Estimates for ideal, clean interfaces

compound, theory, W_sep [J/m2]
Pm-3m RuAl(100) on Im-3m Na(100), ML-r²SCAN+rVV10, 1.78
orthorhombic indium monosulfide (010)/cubic boron phosphide (110), ML-r²SCAN+rVV10, 1.89
cubic SiC₂N₄ (111)/orthorhombic lead bromide (001), ML-r²SCAN+rVV10, 0.7
hexagonal thulium (0001)/hexagonal Ta₂GaC (0001), ML-r²SCAN+rVV10, 3.77